| formula | theory | remark | effective work function [eV] |
|---|---|---|---|
| Pb3Al/ZrO2 interface | ML-DFT (r2SCAN) | a learned potential made the glass; this method failed a lab check | 3.87 |
| crystalline Mn on amorphous Al2O3 | ML-DFT (r2SCAN) | a learned potential made the glass; this method failed a lab check | 4.35 |